ML estimates for known or invented materials (not first-principles results)

Ti3Cu3In2 (P63/mcm) by ML-r²SCAN → permittivity at 633 nm (ε1) -1.8
YNb6Sn6 (P6/mmm) by ML-r²SCAN → permittivity at 633 nm (ε1) 2.1